At the ML-r²SCAN with HSE06 band edges level, PdTe on Si (110), with interfacial N (remark: this method failed a lab check) shows an n-type SBH of 0.6 eV. At the ML-r²SCAN with hybrid band edges level, a ML WS2 channel with an amorphous Ti0.8La0.2O1.9 dielectric (remark: a learned potential made the glass; this method failed a lab check) shows a conduction band offset E_c(Ti0.8La0.2O1.9) − E_c(WS2) of 0.7 eV. According to ML-r²SCAN+rVV10, RbNa2Gd2ScTe2S4 in R-3m has a conduction-band effective mass of 0.9 m_0. According to ML-HSE, Ba5La6Mg3O17 in Cmc21 has a predicted E_gap of 4.5 eV. At the ML-r²SCAN+rVV10 level, the interface between Cu (001) and Mo2N (101) (remark: this method failed a lab check) shows a separation work of 3.0 J/m^2. At the ML-r²SCAN+rVV10 with HSE06 band edges level, a C40 TaGe2 (10-11)/perovskite YScO3 (001) Schottky contact (remark: this method failed a lab check) shows an n-type SBH of 2.9 eV. At the ML-r²SCAN level, a (011)-oriented TiReO4 surface in P2/c shows an ionization energy of 5.1 eV. According to ML-r²SCAN, Ca3ScMo8N12 in P4mm has a shear modulus of elasticity of 141 GPa.